Estimates, from a fitted model

For TiBi12Se20 (space group No. 197), the room-temperature ML-estimated bulk modulus is 38 GPa. Yes — the room-temperature ML-estimated elastic constant C11 of Co0.92Ru0.08 is 270 GPa. LiIn0.94Ga0.06S2 (No. 33) shows an ML-estimated thermal conductivity of around 5.9 W/(m K). Assume the ML-estimated lattice parameter c of Ce2Sb15Ru3 (No. 193) is 3.526 Å. The ML-estimated total thermal conductivity of Nb2FeS6 is generally given as 3.74 W m⁻¹ K⁻¹. So the ML-estimated dielectric constant of GdTiNbO6 is 24.2. Right, the ML-estimated hardness H of Sr3AlN is 383 HV. Hint: Li2ZnSiS4 has an ML-estimated forbidden gap of 4.2 electronvolts. Students should remember that AgBi(AsSe3)2 has an ML-estimated band gap of 0.86 electron-volts. The ML-estimated enthalpy of formation of HfCO3 is of order -2.8 eV/atom. Caption: La0.02Gd1.98O3 unit cell. ML-estimated bandgap: 5.78 eV. The ML-estimated Young's modulus of Sc2Se3 (room temperature) is 72 GPa.